Surrogate-model predictions

According to ML-r2SCAN+rVV10, quartz-type AlAsO4(10-12) deposited on cubic C(110) has a work of separation of 2 J/m².
According to ML-r2SCAN+rVV10, rhombohedral RbLuS2(10-14) deposited on cubic SrZrO3(110) has a work of separation of 0.83 J/m².
At the ML-r2SCAN+rVV10 level, β-Mn-type Mo3Al2C(100) deposited on cubic ZrC(100) shows a work of separation of 3.19 J/m².
At the ML-r2SCAN+rVV10 level, P21/c Pd7Se2(001) on Pm-3m MgAu(110) shows a work of separation of 2.29 J/m².
At the ML-r2SCAN+rVV10 level, Pnma HfSi(210) on I-42m Cu2ZnGeS4(001) (remark: this method failed a lab check: work of separation) shows a work of separation of 1.47 J/m².
At the ML-r2SCAN+rVV10 level, face-centered cubic Pt(111) deposited on rhombohedral MgB9N(0001) (remark: this method failed a lab check: work of separation) shows a work of separation of 4.64 J/m².
At the ML-r2SCAN+rVV10 level, B2 TbZn(100) deposited on hexagonal Ti2InN(0001) shows a work of separation of 3.48 J/m².
According to ML-r2SCAN+rVV10, cubic AuZn(110) deposited on tetragonal Ta5Si3(110) has a work of separation of 3.37 J/m².
According to ML-r2SCAN+rVV10, P-4m2 HgCdTe2(100) [zincblende (110)] on Pm-3m SrTiO3(110) has a work of separation of 0.41 J/m².
According to ML-r2SCAN+rVV10, P42/mnm IrO2(110) on P42/mnm CoGa3(001) has a work of separation of 2.91 J/m².
At the ML-r2SCAN+rVV10 level, I4/mcm Cr5B3(112) on R-3m KLaO2(0001) (remark: this method failed a lab check: work of separation) shows a work of separation of 0.89 J/m².
At the ML-r2SCAN+rVV10 level, hexagonal Ti(0001) deposited on cubic BeS(100) (remark: this method failed a lab check: work of separation) shows a work of separation of 2.18 J/m².
At the ML-r2SCAN+rVV10 level, Fm-3m TiC(100) on Fm-3m Pt(111) shows a work of separation of 3.64 J/m².
According to ML-r2SCAN+rVV10, I41/amd YVO4(100) on Fm-3m GeTe(111) has a work of separation of 0.38 J/m².
According to ML-r2SCAN+rVV10, trigonal ZrTe2(0001) deposited on cubic NiMnSb(110) has a work of separation of 0.7 J/m².
At the ML-r2SCAN+rVV10 level, P4/mmm CoPt(100) on P-3m1 Ho2O2Se(0001) (remark: this method failed a lab check: work of separation) shows a work of separation of 1.86 J/m².
According to ML-r2SCAN+rVV10, a film of TiAl(101) on TiO2-terminated SrTiO3(001) (remark: this method failed a lab check: a work of adhesion's change between two substrates) has a work of separation of 2.16 J/m².
According to ML-r2SCAN+rVV10, R-3m RbHoO2(10-11) on F-43m CdTe(110) has a work of separation of 0.64 J/m².
According to ML-r2SCAN+rVV10, Ir(001) on Ca-ended CaSnO3(010) (orthorhombic perovskite structure) (remark: this method failed a lab check: a work of adhesion's change between two substrates) has a work of separation of 1.37 J/m².
According to ML-r2SCAN+rVV10, cubic V3Si(111) deposited on rhombohedral NaLuS2(0001) (remark: this method failed a lab check: work of separation) has a work of separation of 1.04 J/m².
According to ML-r2SCAN+rVV10, CdI2-type PdTe2(0001) deposited on monoclinic LaNbO4(110) (remark: this method failed a lab check: work of separation) has a work of separation of 0.46 J/m².
At the ML-r2SCAN+rVV10 level, a film of Sr(111) on La-terminated La2SiO5(010) (remark: this method failed a lab check: a work of adhesion's change between two substrates) shows a work of separation of 0.76 J/m².
According to ML-r2SCAN+rVV10, orthorhombic CrB(021) deposited on foordite SnNb2O6(100) (remark: this method failed a lab check: work of separation) has a work of separation of 1.65 J/m².
According to ML-r2SCAN+rVV10, CsCl-type TiRe(111) deposited on cubic MgPd(110) has a work of separation of 3.09 J/m².